Surrogate-model predictions

Ge, pair made of a substitutional arsenic impurity and a cobalt interstitial defect by estimated HSE => binding energy (positive if they attract) (Fermi level at mid-gap) -0.38 eV
bixbyite In2O3 in Ia-3, interstitial H next to interstitial N by ML-HSE => binding energy (positive if they attract) (Fermi level at the conduction band's bottom) 1.51 eV
Au, $\mathrm{V_{Au}}$-mediated $\mathrm{Mg_{Au}}$ diffusion by ML-predicted r²SCAN => migration barrier 0.62 eV
rhombohedral LaAlO3 in R-3c, C on O's site next to N on O's site by surrogate HSE => binding energy (positive if they attract) (C_O(+2) + N_O(-1) → C_O–N_O(+1)) 2.06 eV
hexagonal N$_4$Si$_3$ in P6$_3$/m, migration of the antimony interstitial, β-phase, -1 charge state by ML-r²SCAN => migration barrier 0.31 eV
monoclinic O$_2$Zr, pair made of gallium substituting for zirconium and sulfur substituting for oxygen by estimated HSE => binding energy (positive if they attract) (between neutral defects) 2.19 eV
corundum (Al$_2$O$_3$), pair made of carbon substituting for aluminum and tantalum substituting for aluminum by ML-estimated HSE => binding energy (positive if they attract) (C_Al(-3) + Ta_Al(-2) → C_Al–Ta_Al(-5)) 2.82 eV
argutite (GeO$_2$), pair made of beryllium substituting for germanium and fluorine substituting for oxygen by ML-estimated HSE => binding energy (positive if they attract) (Be_Ge(-1) + F_O(+1) → Be_Ge–F_O(0)) 1.16 eV
MgO, pair made of nitrogen substituting for oxygen and zirconium substituting for magnesium by ML-estimated HSE (remark: shallow levels aren't counted) => transition level above valence band (0/-1) 6.29 eV
monoclinic HfO2 in P21/c, C on Hf's site next to Fe on Hf's site by estimated HSE (remark: shallow levels aren't counted) => transition level above valence band (+3/+2) 0.2 eV
zincblende Si$_{0.5}$Ge$_{0.5}$, pair made of scandium substituting for silicon and a silicon-site vacancy, an ordered alloy by ML-predicted HSE => binding energy (positive if they attract) (between neutral defects) 0.72 eV
3C-CSi, pair made of selenium substituting for silicon and a carbon-site vacancy by surrogate HSE => binding energy (positive if they attract) (Se_Si(+1) + v_C(0) → Se_Si–v_C(+1)) 2.71 eV
α-BeO, pair made of selenium substituting for oxygen and tungsten substituting for beryllium by ML-HSE => binding energy (positive if they attract) (Se_O(0) + W_Be(0) → Se_O–W_Be(0)) 1.14 eV
AsGa, pair made of a hydrogen interstitial defect and an oxygen interstitial defect by ML-HSE => binding energy (positive if they attract) (H_i(+1) + O_i(0) → H_i–O_i(+1)) 0.46 eV
wurtzite GaN in P63mc, Ge on Ga's site next to Mn on Ga's site by ML-predicted HSE => binding energy (positive if they attract) (Ge_Ga(+1) + Mn_Ga(0) → Ge_Ga–Mn_Ga(+1)) 0.09 eV
β-Ga$_2$O$_3$, pair made of aluminum substituting for gallium and a manganese interstitial defect by ML-predicted HSE => binding energy (positive if they attract) (Fermi level at the conduction band's bottom) -0.01 eV
CuAu-I ordered In$_{0.5}$Ga$_{0.5}$As in P-4m2, pair made of magnesium substituting for gallium and a nickel interstitial defect, an ordered alloy by ML-estimated HSE => binding energy (positive if they attract) (Fermi level at the valence band's top) 0.8 eV
Si, pair made of a cobalt interstitial defect and an oxygen interstitial defect by ML-HSE => binding energy (positive if they attract) (between neutral defects) 0.39 eV
hexagonal Se$_2$W in P6$_3$/mmc, migration of the ruthenium interstitial, bulk 2H, neutral by surrogate r²SCAN => migration barrier 1.46 eV
SeZn, pair made of niobium substituting for zinc and tin substituting for zinc by ML-estimated HSE (remark: shallow levels aren't counted) => transition level above valence band (+3/+1) 1.21 eV
ZnO in P63mc, Ru migration by the interstitial mechanism, wurtzite, charge +1 by ML-HSE => migration barrier 0.9 eV
hexagonal La$_2$O$_3$ in P-3m1, pair made of carbon substituting for lanthanum and nitrogen substituting for oxygen by ML-predicted HSE (remark: shallow levels aren't counted) => transition level below conduction band (+6/+5) 4.07 eV
AlAs, migration of the tantalum interstitial, +1 charge state by ML-HSE => migration barrier 1.85 eV
cubic Y2O3 in Ia-3, Mg on Y's site next to N on O's site by ML-predicted HSE => binding energy (positive if they attract) (Fermi level at mid-gap) -0.09 eV
AlN, pair made of indium substituting for aluminum and silicon substituting for aluminum by ML-HSE (remark: shallow levels aren't counted) => transition level below conduction band (+1/-1) 0.26 eV
cubic diamond (C), pair made of a substitutional nitrogen impurity and a nickel interstitial defect by surrogate HSE (remark: shallow levels aren't counted) => transition level above valence band (-1/-2) 5.28 eV
tetragonal HfO$_4$Si in I4$_1$/amd, pair made of niobium substituting for silicon and tellurium substituting for oxygen by estimated HSE (remark: shallow levels aren't counted) => transition level above valence band (-2/-3) 6.86 eV
h-BN in P6$_3$/mmc, pair made of gallium substituting for boron and silicon substituting for boron by surrogate HSE => binding energy (positive if they attract) (Ga_B(0) + Si_B(-1) → Ga_B–Si_B(-1)) 0.86 eV
rutile O$_2$Sn in P4$_2$/mnm, pair made of arsenic substituting for oxygen and zinc substituting for tin by ML-estimated HSE => binding energy (positive if they attract) (As_O(+5) + Zn_Sn(0) → As_O–Zn_Sn(+5)) 4.43 eV
monoclinic ordered Hf$_{0.5}$Zr$_{0.5}$O$_2$ in Pc, pair made of cadmium substituting for hafnium and titanium substituting for hafnium, an ordered alloy by estimated HSE => binding energy (positive if they attract) (Fermi level at the conduction band's bottom) -0.51 eV
InP, pair made of boron substituting for indium and carbon substituting for indium by ML-predicted HSE => binding energy (positive if they attract) (between neutral defects) 0.1 eV
2H-MoS$_2$ in P6$_3$/mmc, pair made of aluminum substituting for molybdenum and niobium substituting for molybdenum by ML-estimated HSE (remark: shallow levels aren't counted) => transition level above valence band (-2/-3) 0.94 eV